# A fitted model's guesses for known or invented materials (not simulated directly)

ML-r²SCAN+rVV10 with HSE06 band edges gives SrPd₅ (10-10) on a ThCl₄ (101) substrate (remark: this method failed a lab check) an Ec − EF at the interface of 1.3 eV. ML-r²SCAN+rVV10 with HSE06 band edges predicts that NbGe₂ (10-10) on a MgAl₂O₄ (110) substrate (remark: this method failed a lab check) has an Ec − EF at the interface of 3.1 eV. ML-r²SCAN+rVV10 with HSE06 band edges gives Rh (111) on a CrCl₃ (0001) substrate (remark: this method failed a lab check) an Ec − EF at the interface of 0.9 eV. ML-r²SCAN+rVV10 with HSE06 band edges gives MnAs (10-11) on a NaMgF₃ (001) substrate (remark: this method failed a lab check) an Ec − EF at the interface of 2.6 eV. ML-r²SCAN+rVV10 with HSE06 band edges predicts that Pd₇Se₂ (001) on an InSiTe₃ (0001) substrate (remark: this method failed a lab check) has an Ec − EF at the interface of 0.2 eV. ML-r²SCAN+rVV10 with HSE06 band edges predicts that Pt₂B (10-10) on a LiCl (100) substrate (remark: this method failed a lab check) has an Ec − EF at the interface of 4.4 eV. ML-r²SCAN+rVV10 with HSE06 band edges gives AlTi₄N₃ (0001) on a BeO (10-10) substrate (remark: this method failed a lab check) an Ec − EF at the interface of 4.6 eV. ML-r²SCAN+rVV10 with HSE06 band edges gives C2/m Hf2Te(100) on Cmc21 Gd3GaO6(110) (remark: this method failed a lab check; 4f levels left out) an Ec − EF at the interface of 1.3 eV.